Compound & Symmetry & System & Functional & Remark & (1−/0) defect level above the top of the valence band [eV] \\
\hline
germanium disulfide & P3221 & Fe atom occupying a Ge lattice site (Fe(Ge)) & ML-DFT-HSE06 & further charges may be stable & 0.8 \\